Machine-learning estimates, not calculations

{"compound": "CsCl-type SmRh(100)/orthorhombic W2C(010)", "method": "ML-predicted r²SCAN+rVV10", "work of separation per unit area [J/m2]": 4.72}
{"compound": "cubic TiRu(100)/cubic CoAl(110)", "method": "ML-predicted r²SCAN+rVV10", "work of separation per unit area [J/m2]": 4.14}
{"compound": "orthorhombic ZrGe2(001)/cubic RuAl(110)", "method": "ML-predicted r²SCAN+rVV10", "work of separation per unit area [J/m2]": 3.34}
{"compound": "P213 FeSi(100) on Fm-3m MgO(100)", "method": "ML-predicted r²SCAN+rVV10", "work of separation per unit area [J/m2]": 1.71}
{"compound": "orthorhombic TcP3(100)/matlockite-type PbBrF(001)", "method": "ML-predicted r²SCAN+rVV10", "work of separation per unit area [J/m2]": 0.26}
{"compound": "δ-Ni2Si(001)/cubic SrHg(111)", "method": "ML-predicted r²SCAN+rVV10", "work of separation per unit area [J/m2]": 2.26}
{"compound": "cubic Fe(110)/orthorhombic CaZrO3(100)", "method": "ML-predicted r²SCAN+rVV10", "remark": "this method failed a lab check: work of separation", "work of separation per unit area [J/m2]": 1.81}
{"compound": "hexagonal Re(0001)/cubic YB12(110)", "method": "ML-predicted r²SCAN+rVV10", "work of separation per unit area [J/m2]": 5.15}
{"compound": "Fd-3m LuIr2(111) on Fd-3m Si(100)", "method": "ML-predicted r²SCAN+rVV10", "remark": "this method failed a lab check: work of separation", "work of separation per unit area [J/m2]": 3.81}
{"compound": "tetragonal CdSiAs2(110)/tetragonal Pb2ZrTiO6(100) [perovskite (110)]", "method": "ML-predicted r²SCAN+rVV10", "work of separation per unit area [J/m2]": 0.95}
{"compound": "I41/amd YSi2(001) on R-3m As(0001)", "method": "ML-predicted r²SCAN+rVV10", "work of separation per unit area [J/m2]": 0.6}
{"compound": "cubic HoTl(110)/hexagonal Pt2Ge(10-11)", "method": "ML-predicted r²SCAN+rVV10", "work of separation per unit area [J/m2]": 3.39}
{"compound": "P63/mmc PtSb(10-10) on Pnnm OsAs2(010)", "method": "ML-predicted r²SCAN+rVV10", "remark": "this method failed a lab check: work of separation", "work of separation per unit area [J/m2]": 1.86}
{"compound": "Sn(100)–rock salt-structured VN(110) interface", "method": "ML-predicted r²SCAN+rVV10", "remark": "this method has passed no lab check, and failed one on pairs that react", "interface separation energy [J/m2]": 1.75}
{"compound": "R-3m B6As(0001) on Pn-3m Cu2O(111)", "method": "ML-predicted r²SCAN+rVV10", "work of separation per unit area [J/m2]": 2.93}
{"compound": "cubic SnTe(111)/cubic K2O(111)", "method": "ML-predicted r²SCAN+rVV10", "work of separation per unit area [J/m2]": 1.09}